Surrogate-model predictions for materials that may not exist (not first-principles results).

amorphous Ge35Sb6Te59 by ML-r2SCAN with HSE06's shift (remark: a learned potential made the glass; this method failed a lab check) → predicted Tauc gap 0.42 eV
YbBrCl2 (R-3m, #166), (01-18) face by ML-r2SCAN+rVV10 → ionization potential 7.49 eV